According to ML-r2SCAN+rVV10 with HSE06 band edges, the LiZnN (100) [F-43m]/YOF (0001) [R-3m] heterointerface has a valence band lineup (LiZnN measured from YOF) of 4.0 eV.